Estimated by a model fitted to DFT

Compound; Space group; Case; Functional; Result
monoclinic HfO₂; No. 14; Cu_Hf-Zr_Hf complex; ML-hybrid DFT (HSE06); Eb for neutral pair from neutral constituents (positive if bound) 0.09 eV
4H-SiC; No. 186; Fe_C-N_C complex; surrogate hybrid DFT (HSE06); Eb for (Fe_C-N_C)•• formed from Fe_C• + N_C• (positive if bound) -0.17 eV